Estimated by a model fitted to DFT

{"formula": "C", "sg": "Fd-3m", "case": "Ga on C's site next to interstitial N", "xc": "ML-predicted HSE06", "energy released by the reaction Ga_C(-1) + N_i(0) → Ga_C–N_i(-1) [eV]": 0.46}
{"formula": "hexagonal GaN", "case": "complex of Sn on the Ga site and substitutional Ti on the Ga sublattice", "xc": "ML-predicted HSE06", "binding energy when E_F lies at mid-gap [eV]": -0.42}
{"formula": "zinc-blende ZnS", "case": "complex of a Mg atom occupying a Zn site and Re on the Zn site", "xc": "ML-predicted HSE06", "energy released by the reaction Mg_Zn(0) + Re_Zn(0) → Mg_Zn–Re_Zn(0) [eV]": 0.11}
{"formula": "α-quartz SiO2", "case": "interstitial O atom and C occupying one O site on neighbouring sites", "xc": "surrogate HSE06", "binding energy in the neutral charge state [eV]": 4.55}
{"formula": "tetragonal SrTiO3", "case": "nearest-neighbor pair of a zinc atom occupying a strontium site and lanthanum on the titanium site", "xc": "ML-estimated HSE06", "fixed-charge binding energy (q = +1) [eV]": 0.73}
{"formula": "baddeleyite-type hafnium(IV) oxide", "case": "Hf monovacancy adjacent to vanadium at an interstitial site", "xc": "surrogate HSE06", "binding energy (positive if they attract) (v_Hf(-2) + vanadium_i(+3) → v_Hf–vanadium_i(+1)) [eV]": 4.8}
{"formula": "litharge-type SnO", "case": "carbon on the tin site next to lithium at a tin site", "xc": "ML-estimated HSE06", "complex binding energy, C_Sn(0) + Li_Sn(-1) → C_Sn–Li_Sn(-1) [eV]": 0.32}
{"formula": "diamond cubic Si", "case": "Fe_i defect and substitutional Ag on the Si site on neighbouring sites", "xc": "ML-predicted HSE06", "binding energy for Ag_Si(-1) + Fe_i(0) → Ag_Si–Fe_i(-1) [eV]": 1.15}
{"formula": "zinc-blende GaAs", "case": "C_As substitution paired with W on the Ga site", "xc": "ML-HSE06", "fixed-charge binding energy for C_As(-1) + W_Ga(+3) → C_As–W_Ga(+2) [eV]": 0.89}
{"formula": "zinc-blende ZnSe", "case": "Y substituting for Zn with Cd at a site normally held by Zn as its nearest neighbour", "xc": "ML-HSE06", "binding energy (positive if they attract) (between neutral defects) [eV]": 0.06}
{"formula": "m-ZrO2", "case": "oxygen atom at an interstitial site beside tellurium at an oxygen site", "xc": "ML-HSE06", "fixed-charge binding energy for Te_O(+4) + O_i(+2) → Te_O–O_i(+6) [eV]": 1.55}
{"formula": "wurtzite AlN", "case": "one C atom in an interstitial position as a nearest neighbour of a single Sn atom replacing Al", "xc": "surrogate HSE06", "charge-conserving binding energy for Sn_Al(-1) + C_i(-2) → Sn_Al–C_i(-3) [eV]": 0.3}
{"formula": "CuAu-type InGaAs2", "case": "first-neighbour pair formed by Ta occupying one Ga site and W substituting for In, an ordered alloy", "xc": "surrogate HSE06", "binding energy of the neutral pair [eV]": 0.24}
{"formula": "α-Al2O3", "case": "interstitial O atom directly beside W substituting for Al", "xc": "ML-predicted HSE06", "binding energy associated with W_Al(+1) + O_i(-2) → W_Al–O_i(-1) [eV]": 2.05}
{"formula": "CaF2", "sg": "Fm-3m", "case": "arsenic atom occupying a fluorine site next to a Co_i interstitial", "xc": "estimated HSE06", "energy lowering upon pairing, As_F(+4) + Co_i(+2) → As_F–Co_i(+6) [eV]": -1.86}
{"formula": "zinc-blende SiGe", "sg": "F-43m", "case": "Sn_Ge-V_Ge pair, an ordered alloy", "xc": "ML-predicted HSE06", "binding energy (attraction positive) for Sn_Ge(0) + v_Ge(-2) → Sn_Ge–v_Ge(-2) [eV]": 0.53}
{"formula": "rock-salt MgO", "case": "first-neighbour pair formed by F occupying one O site and Y on the Mg sublattice", "xc": "ML-estimated HSE06", "binding energy of the pair in charge state +2 [eV]": -0.57}
{"formula": "cubic BN", "case": "Ca_B-Si_N pair", "xc": "ML-HSE06", "binding energy in the neutral charge state [eV]": 2.46}
{"formula": "rutile GeO2", "sg": "P42/mnm", "case": "As on the Ge sublattice and La substituting for Ge on neighbouring sites", "xc": "surrogate HSE06", "neutral complex dissociation energy [eV]": 3.62}
{"formula": "4H-SiC", "sg": "P63mc", "case": "1NN complex of the F-on-C substitution with one Cl atom in place of a host C atom", "xc": "surrogate HSE06", "pair binding energy at total charge +4 [eV]": -0.14}
{"formula": "cubic ZnTe", "case": "missing Te atom beside In in place of one Zn atom", "xc": "ML-estimated HSE06", "equilibrium binding energy at the valence band's top [eV]": -0.64}
{"formula": "InGaZnO4", "sg": "P2/m", "case": "complex of Hf substituting for Zn and Sc on the Ga site, an ordered alloy", "xc": "ML-predicted HSE06", "neutral complex dissociation energy [eV]": 0.14}
{"formula": "β-Ga2O3", "case": "interstitial vanadium atom paired with an yttrium dopant on a gallium site", "xc": "ML-estimated HSE06", "binding energy (positive if they attract) (Y_Ga(0) + vanadium_i(0) → Y_Ga–vanadium_i(0)) [eV]": 0.23}
{"formula": "bixbyite Sc2O3", "case": "Al on Sc's site next to a vacancy of O", "xc": "estimated HSE06", "binding energy associated with Al_Sc(0) + v_O(+1) → Al_Sc–v_O(+1) [eV]": 0.27}